Q: What does ML-HSE06+D3 give for RbPbAsO4·6H2O [Pmn21]?
A: The estimated band gap is 5.71 eV.

Task: estimate the ML-DFT-HSE06 result for Zn3Cd21Se8S16 [P-4m2].
Answer: estimated band gap 1.85 eV

Task: estimate the ML-G0W0 with spin-orbit coupling result for tantalum vanadium nitride (Ta2VN5) [I4/m].
Answer: estimated band gap 1.34 eV

Q: What does ML-GW (G0W0@r2SCAN) give for sodium copper niobium sulfide (NaCu2NbS4) [Ama2]?
A: The estimated band gap is 2.86 eV.

Task: estimate the ML-DFT-HSE06 result for silver vanadium molybdenum sulfide (AgV13Mo14S77) [R3].
Answer: estimated band gap 0.94 eV

Q: What does ML-DFT-HSE06 give for rubidium bromide (RbBr) [P42/ncm]?
A: The estimated band gap is 5.38 eV.

Q: What does ML-DFT-HSE06 give for Rb2BaZn2S4 [C2/m]?
A: The estimated band gap is 3.10 eV.

Task: estimate the ML-DFT-HSE06 result for K4(O2)6Br [Im-3].
Answer: estimated band gap 1.25 eV

Q: What does ML-DFT-HSE06 give for Cu3MnSe2S2 [C2]?
A: The estimated band gap is 0.00 eV.

Q: What does ML-DFT-HSE06 give for N6H12O8·H2O [P-1]?
A: The estimated band gap is 4.63 eV.

Task: estimate the ML-DFT-HSE06 result for La4CSeS2 [P2/m].
Answer: estimated band gap 0.00 eV

Task: estimate the ML-HSEsol result for Mg3BeTe4 [I-42m].
Answer: estimated band gap 3.16 eV